Estimates, from a fitted model

Columns: ML-estimated bandgap [electron volts]; ML-estimated heat of formation [eV/atom]
Li3DySb2 (space group P-3m1) | 0.51 -0.9
Lu$_{0.6}$Ho$_{0.4}$VO$_{4}$ (space group I4$_{1}$/amd, No. 141) | 3.7 -3.2
Li$_{2}$Sr$_{2}$LuFe$_{2}$F$_{15}$ | 4.3 -3.4
K$_{4}$P$_{2}$PdO$_{8}$ | 2.5 -2.3
Al$_{0.77}$Ga$_{0.23}$As$_{0.59}$Sb$_{0.41}$ | 1.5 -0.42
Eu(GeN)$_{2}$ | 1.4 -0.62
ZrCuAgHgTe$_{4}$ | 0.74 -0.44
In$_{2}$Na$_{2}$Se$_{6}$Si | 2.6 -0.9
TmNb$_{2.5}$Ta$_{2.5}$O$_{14}$ | 3.7 -3.1
KVI2O8 | 2.5 -1.1
GdCu$_{4}$B$_{3}$O$_{10}$ | 2.5 -2.0
CsIn2Ag3Se5 | 1.6 -0.57
Lu$_{0.19}$Tb$_{0.81}$VO$_{4}$ | 3.6 -3.2
H$_{2}$Fe$_{0.3}$Ti$_{5.7}$O$_{13}$ | 2.6 -2.9
Na2CoS2 (space group Ibam) | 1.9 -1.0
Eu$_{4}$S$_{3}$Se | 1.8 -2.4